Estimates for ideal, clean interfaces

Pm-3m ThTe(110)/R-3m Ba₃P₂O₈(0001) interface
functional: estimated r²SCAN+rVV10
remark: this method failed a lab check: work of separation
work of separation: 0.55 J/m²

Cmcm ScSi(001)/I-42d CaGeN₂(001) interface
functional: estimated r²SCAN+rVV10
remark: this method failed a lab check: work of separation
work of separation: 2.28 J/m²

Cmc2₁ BaZnF₄(010)/Pnma ScAlO₃(100) interface
functional: estimated r²SCAN+rVV10
work of separation: 1.02 J/m²

P-62m Pd₂Ge(10-10)/Pnma Sr₃SiO(001) interface
functional: estimated r²SCAN+rVV10
remark: this method failed a lab check: work of separation
work of separation: 1.78 J/m²

Pnma BaCO3(001) on P63/mmc LiO(0001)
functional: estimated r²SCAN+rVV10
work of separation: 1.41 J/m²

P-3m1 Sc2C(01-11) on Fm-3m VN(100)
functional: estimated r²SCAN+rVV10
work of separation: 2.4 J/m²

Fm-3m VN(100) on P-6m2 TaN(10-10)
functional: estimated r²SCAN+rVV10
work of separation: 3.19 J/m²

C2/m Hf₂Te(001)/F-43m BN(100) interface
functional: estimated r²SCAN+rVV10
remark: this method failed a lab check: work of separation
work of separation: 2.13 J/m²

Hf-terminated aluminium diboride-type HfB₂(0001)/La(001) interface
functional: estimated r²SCAN+rVV10
remark: this method has passed no lab check, and failed one on pairs that react
work of separation: 2.6 J/m²

Si-terminated caesium chloride-type RuSi(111)/Ni(001) interface
functional: estimated r²SCAN+rVV10
remark: this method has passed no lab check, and failed one on pairs that react
work of separation: 4.21 J/m²

R-3c Al₂O₃(0001)/P-3m1 BaMg₂Sb₂(0001) interface
functional: estimated r²SCAN+rVV10
work of separation: 2.1 J/m²

P42/mnm ZnSb2O6(101) on Fm-3m K2Se(111)
functional: estimated r²SCAN+rVV10
work of separation: 0.96 J/m²

P4/mmm BaNb₇O₉(001)/Fddd TiGe₂(010) interface
functional: estimated r²SCAN+rVV10
work of separation: 1.05 J/m²

P6/mmm HfB2(11-20) on Cmcm Ta3N5(110)
functional: estimated r²SCAN+rVV10
remark: this method failed a lab check: work of separation
work of separation: 3.56 J/m²

P6₃/mmc Ru(0001)/C2/c SrAl₄O₇(100) interface
functional: estimated r²SCAN+rVV10
remark: this method failed a lab check: work of separation
work of separation: 0.97 J/m²

P4/nmm ZrSiS(001) on Pnma NiSi(001)
functional: estimated r²SCAN+rVV10
work of separation: 1.22 J/m²

P6₃/mmc MnSb(10-10)/R-3m NaErS₂(10-14) interface
functional: estimated r²SCAN+rVV10
remark: this method failed a lab check: work of separation
work of separation: 0.45 J/m²

I4/mmm Hf₃Te₂(001)/R-3m PtTe(0001) interface
functional: estimated r²SCAN+rVV10
work of separation: 0.38 J/m²

TiO₂(100) (rutile type)/Pd(111) interface
functional: estimated r²SCAN+rVV10
remark: this method failed a lab check: a work of adhesion's change between two substrates
work of separation: 0.87 J/m²

Fm-3m Pb(100)/I-42m Cu₂CdGeTe₄(001) interface
functional: estimated r²SCAN+rVV10
remark: this method failed a lab check: work of separation
work of separation: 0.59 J/m²

Fm-3m Al(110)/Pnma BaCu₂Se₂(001) interface
functional: estimated r²SCAN+rVV10
remark: this method failed a lab check: work of separation
work of separation: 1.72 J/m²

I4/mmm Pt₂Si(100)/R-3m Bi(0001) interface
functional: estimated r²SCAN+rVV10
work of separation: 1.2 J/m²

I4/mmm Pt₂Si(101)/Fm-3m Co₂MnSn(100) interface
functional: estimated r²SCAN+rVV10
work of separation: 3.66 J/m²

Fm-3m Ag(100)/P6₃mc PbI₂(0001) interface
functional: estimated r²SCAN+rVV10
remark: this method failed a lab check: work of separation
work of separation: 0.4 J/m²